Surrogate-model predictions

We ran ML-predicted r2SCAN on Co_i diffusion in θ-alumina in C2/m, monoclinic (q=+1) and found that its migration barrier is 0.29 eV.
We ran ML-predicted r2SCAN on Br_i diffusion in α-quartz silica in P3221, trigonal (q=-1) and found that its migration barrier is 0.25 eV.
We ran estimated r2SCAN on the As–vacancy pair moving on the C sublattice in 3C-silicon carbide in F-43m, cubic (q=-1) and found that its migration barrier is 4.46 eV.
When N_i diffusion in monoclinic hafnium oxide in P21/c, monoclinic (q=-3) is calculated with ML-estimated r2SCAN, the migration barrier is 2.34 eV.
When Sb_i diffusion in rhombohedral lanthanum aluminate in R-3c, rhombohedral (q=-1) is calculated with ML-r2SCAN, the migration barrier is 0.87 eV.
When the Cl–vacancy pair moving on the N sublattice in AlN (aluminum nitride) (q=-1) is calculated with ML-estimated r2SCAN, the migration barrier is 4.93 eV.
We ran estimated HSE06 on the Ge–vacancy pair moving on the Be sublattice in wurtzite beryllium oxide in P63mc, hexagonal (q=0) and found that its migration barrier is 2.31 eV.
We ran ML-estimated r2SCAN on the Sr–vacancy pair moving on the Ni sublattice in Ni (nickel) and found that its migration barrier is 1.79 eV.
We ran ML-estimated r2SCAN on the Al–vacancy pair moving on the Zn sublattice in zinc blende ZnS in F-43m, cubic (q=-1) and found that its migration barrier is 1.63 eV.
We ran ML-predicted HSE06 on Zn migration by the interstitial mechanism in TiO2 in P42/mnm (rutile, charge 0) and found that its migration barrier is 0.66 eV.
When Ge_i diffusion in zircon-type hafnium silicate in I41/amd, tetragonal (q=+2) is calculated with ML-estimated r2SCAN, the migration barrier is 0.78 eV.